- Ca2Cd3Ni6Br18F4 (I-42m), at 300 K: ML-r²SCAN+U median mean free path Λ of thermal energy carriers 12.5 nm
- Rb4As2Se5 (Cm): ML-DFT-r2SCAN r2SCAN band gap without spin-orbit coupling 1.99 eV
- Zr4TiSnSb2 (I4/mcm): ML-DFT-r2SCAN abs. cross section per particle volume (small sphere in water, 700–1350 nm) 5.79 μm²/μm³
- YAs2 (Cmcm): ML-DFT-r2SCAN (remark: probably metallic, and in good metals electrons carry most of the heat) κ_min 0.748 W m⁻¹ K⁻¹